| Formula | Symmetry | Method | Remark | Result |
|---|---|---|---|---|
| TiNaRbO$_{3}$ | C2/c | ML-DD-r2SCANH with spin-orbit coupling | - | predicted band gap 6.95 eV |
| Ca5AuZn2 | P4/m | ML-DFT-r2SCAN | - | formation energy -0.33 eV/atom |
| AlAs0.5625P0.4375/InP on InP(110) | - | ML-HSE06 + SOC | this method failed a lab check | hole barrier from the first layer into the second -0.02 eV |
| SiBON glass (32.7 at.% Si, 3.2 at.% B, 51.9 at.% O and 12.2 at.% N) | - | ML-r2SCAN+rVV10 | a learned potential made the glass | Young's modulus 88 GPa |